- AlBiS<sub>3</sub> in #111: ML-DFT-r2SCAN direction-averaged coefficient of linear thermal expansion (CLTE) at room temperature 11.9 ppm/K
- Cd<sub>8</sub>Li<sub>8</sub>Cs<sub>7</sub>FrSe<sub>16</sub> in #12: ML-DFT-HSE06 predicted bandgap energy 2.56 eV
- Pt<sub>2</sub>Nd<sub>3</sub> in #148: ML-DFT-r2SCAN plasma frequency ω<sub>p</sub> 2.05 eV
- L12 PaIr<sub>3</sub> (110)/orthorhombic YCrO<sub>3</sub> (100) stack: ML-r²SCAN+rVV10 (remark: this method failed a lab check) work of separation 2.59 J/m^2
- crystalline Zr3TaN4 on amorphous Al2O3 with 7 O/nm² between them: ML-DFT-r2SCAN (remark: a learned potential made the glass; this method failed a lab check) effective work function 4.71 eV
- S in Pt at 900 K: ML-DFT-r2SCAN free energy of solute segregation to grain boundaries -1.14 eV
- MnCrF4 in P2/m: ML-r²SCAN+U predicted bandgap energy 2.01 eV
- single-layer SnS<sub>2</sub> supported on Au (111): ML-r²SCAN+rVV10 with HSE06 band edges (remark: this method failed a lab check) E<sub>c</sub> − E<sub>F</sub> at the interface 0.17 eV
- Ca2Al2Co3C4 in Fmmm: ML-DFT-r2SCAN bulk modulus B 144 GPa
- Fm-3m Rb2S(111) on P3221 SiO2(01-11), fit 2: ML-r²SCAN+rVV10 (remark: this method failed a lab check) work of separation 0.41 J/m^2
- V solute in hcp Co at 800 K: ML-DFT-r2SCAN free energy of solute segregation to grain boundaries -0.16 eV
- CaAu<sub>5</sub>/ZnO (0001) Schottky contact: ML-r²SCAN with HSE06 band edges (remark: this method failed a lab check) E<sub>c</sub> − E<sub>F</sub> at the interface -0.16 eV